All values below are estimates from a machine-learned model of what the named method would give, not calculations or measurements. Some random noise has been added.

ML-predicted r2SCAN interface segregation energy (referenced to the dopant inside the semiconductor, negative if the best interface site attracts it) for the Pd_i defect at the junction of Lu3Si5 and Ge(110) (remark: an idealized interface): about -1.8 eV.
Entry for the Nb_i defect at the boundary between Ge(001) and a film of NiGe (remark: an idealized interface): ML-predicted r2SCAN interfacial segregation energy (energy at the preferred interface site, taking the semiconductor interior as zero) = -2.95 eV.
System: the dopant-decorated vacancy Sn3GaV in silicon; functional: ML-predicted HSE06; total complex binding energy (summed formation energies of the neutral constituents minus that of the neutral cluster): 4.0 eV.
Density functional theory with ML-predicted HSE06 puts the defect binding energy (pair and separate parts all uncharged, positive means bound) for a single Zn vacancy immediately neighbouring As occupying one In site in crystalline InGaZnO4, with Ga and Zn ordered in rows at 4.20 eV.
The short answer is that the ML-predicted HSE06 pair binding strength (energy by which the neutral pair lies below its separate neutral constituents) for substitutional Cd on the Ge site immediately neighbouring interstitial Ni in germanium is about 1.4 eV.
